Estimated by a model fitted to DFT

crystal, functional, remark, separation work [J/m2]
ErSb(100) on YCu₅(0001), surrogate r²SCAN+rVV10, -, 1.99
TiAl₃(112) on SrTl(110), surrogate r²SCAN+rVV10, -, 1.65
FeNi(100) on Mg₂V₂O₇(010), surrogate r²SCAN+rVV10, this method failed a lab check: work of separation, 1.88
Fm-3m CaF2(111) on R-3m RbHoS2(0001), surrogate r²SCAN+rVV10, -, 0.16
BaS(100) on RuSi(100), surrogate r²SCAN+rVV10, -, 1.62
HfTe₅(010) on BeTe(111)B, surrogate r²SCAN+rVV10, this method failed a lab check: work of separation, 0.16
Ni(100) on RbIO₃(112̄0), surrogate r²SCAN+rVV10, this method failed a lab check: work of separation, 1.88
Fd-3m LuIr2(110) on P63/mmc Ti2AlN(0001), surrogate r²SCAN+rVV10, -, 5.28
SnO₂(100) on rhombohedral Al₂O₃(112̄3), surrogate r²SCAN+rVV10, -, 1.27
P4/nmm HfSiS(001) on Pm-3m SrMg(110), surrogate r²SCAN+rVV10, -, 1.01
Fm-3m MgO(100) on Pnma BaCeO3(001), surrogate r²SCAN+rVV10, -, 0.85
Mo₃Ga(110) on CsICl₂(011̄2), surrogate r²SCAN+rVV10, this method failed a lab check: work of separation, 2.42